Note: every value here is a machine-learned estimate of the named method's result; none was calculated or measured. Some random noise has been added.

The interface segregation energy obtained with ML-DFT-r2SCAN for the Rh (fcc)/SiGe(100) interface with the tin-on-Si substitution (remark: an idealized interface) is -0.3 eV.
Our ML-DFT-r2SCAN estimate of the segregation energy per atom (most stable interface position minus a position inside the semiconductor) for the Al_i defect in the interfacial region of Y/Si(100) (remark: an idealized interface) is -2.2 eV.
The entry for one gallium atom in place of a host Si atom sitting between the Pt₂Si (ThH2 type) film and the Si(111) surface (remark: an idealized interface) records the ML-DFT-r2SCAN bulk-to-interface transfer energy (dopant energy at the best interface site minus that in the semiconductor) as about -0.4 eV.
Result for the Se_Si substitutional defect at the plane of contact between PtGe and Si(111) (remark: an idealized interface), ML-DFT-r2SCAN level, segregation energy: -0.78 eV.
System: an interface between VGe₂ and Si(100) containing the silver interstitial (remark: an idealized interface); functional: ML-DFT-r2SCAN; best-site segregation energy (interface minus semiconductor interior): -2.4 eV.
Entry for the Zn_i defect at the interface that Si(100) forms with Ga₂O₃ (remark: an idealized interface; a learned potential made the glass): ML-DFT-r2SCAN energy of segregation (dopant at the optimal interface site minus dopant in the semiconductor) = -1.3 eV.
The table lists the ML-DFT-r2SCAN segregation energy (best interface site versus semiconductor bulk, negative values favour pile-up) for one vanadium atom in an interstitial position sitting between the ScGa₃ film and the Si(110) surface (remark: an idealized interface) as -1.9 eV.
We report the ML-DFT-r2SCAN dopant segregation energy (positive if the dopant prefers the semiconductor interior to every interface site) for a single sulfur atom replacing Si at the LaSe/Si(111) interface (remark: an idealized interface) as -3.03 eV.
